Predictions of a model fitted to DFT for possibly hypothetical materials (not simulated directly):

ML-r²SCAN+rVV10 with HSE06 band edges run on Cu₂ZnSiTe₄ (110) [I4̄2m] covered by platinum (111) [Fm3̄m] (remark: this method failed a lab check) finished: electron barrier = 0.6 eV
ML-r²SCAN+rVV10 with HSE06 band edges run on I4/mcm Ta2B(101) on R-3m RbErS2(10-14) (remark: this method failed a lab check; 4f levels left out) finished: electron barrier = 0.5 eV